Estimates from a network trained on simulations for known or invented materials (not first-principles results):

Within ML-r2SCAN+rVV10, AgSr2Te3 [Cmcm] is found to have a ħω_p of 1.95 eV.
glassy As40Ge12Se48 was studied in ML-r2SCAN+rVV10 (remark: a learned potential made the glass), where its formation energy equals -0.05 eV/atom.
Within ML-r2SCAN with HSE06's shift, glassy Ti0.45Ba0.33Ta0.22O1.78 (remark: a learned potential made the glass; this method failed a lab check) is found to have a predicted Tauc gap of 4.53 eV.
Within ML-DFT-r2SCAN, amorphous Sb69Ta26Ti5 oxide (remark: a learned potential made the glass) is found to have a formation energy of -2.08 eV/atom.
the interface between a-Ta0.9Hf0.1O2.45 and WS2 monolayer was studied in ML-r2SCAN with hybrid band edges (remark: a learned potential made the glass; this method failed a lab check), where its conduction-edge offset (Ta0.9Hf0.1O2.45 minus WS2) equals 0.72 eV.
AgMg(110) on CaCO3(10−14) (calcite structure) was studied in ML-r2SCAN+rVV10 with HSE06 band edges, where its electron Schottky barrier equals 2.60 eV.
Within ML-r2SCAN+rVV10, Pa-3 ZnSe2(100) on Pnma Bi2S3(100) (remark: this method failed a lab check) is found to have a separation work of 0.34 J/m2.
Within ML-r2SCAN+rVV10, KHgSeI [R3m] is found to have an effective mass (holes) of 0.95 m₀.